Surrogate-model predictions

Within estimated HSE06, the C_As-Na_i pair in zinc-blende GaAs is found to have a binding energy in the neutral charge state of 1.6 eV.
Na on Ga's site next to interstitial Li in wurtzite GaN (P63mc) was studied in estimated HSE06, where its reaction energy gain for Na_Ga(-1) + Li_i(+1) → Na_Ga–Li_i(0) equals 0.93 eV.
Hf on Ga's site next to interstitial H in InGaZnO4 (P2/m) (an ordered alloy) was studied in surrogate HSE06, where its binding energy for E_F pinned at the valence band's top equals -0.14 eV.
Within ML-HSE06, N at an interstitial site directly beside Sn on the Hf sublattice in monoclinic HfO2 (P21/c) is found to have a binding energy (positive if they attract) (Sn_Hf(0) + N_i(+3) → Sn_Hf–N_i(+3)) of 0.56 eV.
Within estimated HSE06, a Ge_Si substitution paired with a H_i interstitial in 4H-SiC is found to have a binding energy (positive if they attract) (between neutral defects) of 0.01 eV.
Within ML-predicted HSE06, the As_O-Ca_Zr pair in monoclinic ZrO2 is found to have a pair binding energy at total charge -3 of -0.34 eV.
A complex of F replacing an O atom and Fe at a Zn site in wurtzite ZnO was studied in ML-HSE06, where its energy lowering upon pairing, F_O(+1) + Fe_Zn(0) → F_O–Fe_Zn(+1) equals 0.08 eV.
Interstitial Ni next to Zr occupying one Be site in wurtzite BeO was studied in ML-HSE06, where its pair binding energy (Zr_Be(+2) + Ni_i(0) → Zr_Be–Ni_i(+2)) equals 0.7 eV.
The nearest-neighbour configuration of Se at a site normally held by O and the N_O substitutional defect in Hf0.5Zr0.5O2 in hafnia's polar orthorhombic form, with Hf and Zr in alternate (001) planes was studied in ML-HSE06, where its energy gain upon N_O(-1) + Se_O(-2) → N_O–Se_O(-3) equals 0.02 eV.
Fe substituting for Al paired with Sn in place of one Al atom in wurtzite AlN was studied in ML-estimated HSE06, where its binding energy (positive if they attract) (Fermi level at the conduction band's bottom) equals -0.11 eV.